crystal  space group  method  electronic permittivity
monoclinic TiTl3InSnO6  P21/m, No. 11  ML-HSE  6.80